A fitted model's guesses (not first-principles results)

| Compound | Space group | System | Theory | Heat of solution from its element [eV] |
|---|---|---|---|---|
| Ti | Im-3m | Hf as a dilute alloying solute | ML-DFT-r2SCAN | 0.30 |